Estimates for ideal, clean interfaces

NdMg2(111)/DyCl3(001); surrogate r²SCAN+rVV10 (remark: this method failed a lab check: work of separation); work of separation per unit area: 1.15 J m⁻²
Fm-3m Cu(100) on Pm-3n Nb3Ge(100); surrogate r²SCAN+rVV10; work of separation per unit area: 3.67 J m⁻²
YPt3(100)/triclinic HfZrO4(001) [baddeleyite (001)]; surrogate r²SCAN+rVV10 (remark: this method failed a lab check: work of separation); work of separation per unit area: 1.65 J m⁻²
YCuO2(11-20)/Sr3As4(110); surrogate r²SCAN+rVV10; work of separation per unit area: 1.3 J m⁻²
Ni2B(101)/Bi2SiO5(110); surrogate r²SCAN+rVV10 (remark: this method failed a lab check: work of separation); work of separation per unit area: 1.24 J m⁻²
YbHg(110)/Pd2Ge(10-10); surrogate r²SCAN+rVV10; work of separation per unit area: 2.73 J m⁻²
ZrSi(010)/Bi2Se3(0001); surrogate r²SCAN+rVV10 (remark: this method failed a lab check: work of separation); work of separation per unit area: 0.4 J m⁻²
Fe3Si(111)/MnSb(10-11); surrogate r²SCAN+rVV10; work of separation per unit area: 3.15 J m⁻²